Surrogate-model predictions for known or invented materials:

At the ML-r2SCAN level, a (301)-oriented surface of Zr8Te (I4/mmm) shows a work function of 3.93 eV.

At the ML-r2SCAN level, a Ta3B4 contact on 4H-SiC(000-1) shows an interface energy of 2.22 J/m².